Co₂Nb₃Au(202̄1) surface (space group P6/mmm); ML-r²SCAN; E_vac − EF: 4.22 eV
TlHGeO₂ (space group Pnna), N_O defect; ML-HSE06 (remark: further charges may be stable); E(0/-) - E_VBM: 1.23 eV